Machine-learning estimates, not calculations

[surrogate r2SCAN+rVV10] AgBr (100)/MgTa₂O₆ (100) interface: work of separation = 0.4 J/m²
[surrogate r2SCAN+rVV10] CuSbS₂ (001)/V₂MoO₈ (010) interface: work of separation = 0.6 J/m²
[surrogate r2SCAN+rVV10] Fm-3m CoO(100) on P42/mnm GeO2(110): work of separation = 1 J/m²
[surrogate r2SCAN+rVV10] NdSe (100)/PtSn (10-10) interface: work of separation = 1.5 J/m²
[surrogate r2SCAN+rVV10] Ta₄N₅ (100)/Ta₂GaC (0001) interface: work of separation = 3.8 J/m²
[surrogate r2SCAN+rVV10] Ia-3 Ho2O3(100) on P63mc GaN(11-20): work of separation = 1.3 J/m²
[surrogate r2SCAN+rVV10] TlInS₂ (0001)/MoSe₂ (0001) interface: work of separation = 0.2 J/m²
[surrogate r2SCAN+rVV10] Cu₃Au (111) bonded to δ-MoN-type MoN (10−11) (remark: this method has passed no lab check, and failed one on pairs that react): work of separation = 2.8 J/m²